These calculated values have been blurred a little, so none is exact.

Evaluating the minimum computed energy of the pair at 3.86 Å relative to the pair at its shortest separation (total charge +2) for a Zr–F defect pair (ZrAl–FO) in α-Al2O3 (R-3c) with approximate r²SCAN gives about -0.22 eV.
The approximate r²SCAN result for the minimum computed energy of the pair at 3.85 Å relative to the pair at its shortest separation (total charge +1) of Ga on Al's site next to Si on Al's site in alpha-Al2O3 (R-3c) is -0.06 eV.
The table lists the approximate r²SCAN minimum computed energy of the pair at 5.35 Å relative to the pair at its shortest separation (total charge +1) for a Zr–Al defect pair (ZrY–AlY) in cubic Y2O3 (Ia-3) as about 0.0 eV.
For the minimum computed energy of the pair at 4.5 Å relative to the pair at its shortest separation (total charge -1) of a Sc–Mg defect pair (ScGa–MgGa) in hexagonal GaN, approximate r²SCAN yields 0.07 eV.
If approximate r²SCAN is used for a Sb–Ga defect pair (SbSi–GaSi) in diamond cubic Si (Fd-3m), the resulting minimum computed energy of the pair at 4.52 Å relative to the pair at its shortest separation (total charge 0) is 0.4 eV.
For reference, the approximate r²SCAN minimum computed energy of the pair at 4.01 Å relative to the pair at its shortest separation (total charge 0) for a vacancy of Ge next to a vacancy of Ge in diamond-cubic Ge (Fd-3m) (remark: v_Ge–v_Ge(0) may not be converged) is 1.33 eV.
